A fitted model's guesses for possibly hypothetical materials (not simulated directly).

SnFeLiO4 (space group No. 74) by ML-HSE06 → predicted band-gap energy 3.51 eV
Mg3InGaO6 (space group R3m) by ML-HSE06 → predicted band-gap energy 3.75 eV
SnSe (stannous selenide) (space group No. 164) by ML-HSE06 with spin-orbit coupling → predicted band-gap energy 0.04 eV
VSnCsO5 (space group No. 15) by ML-HSE06 → predicted band-gap energy 4.12 eV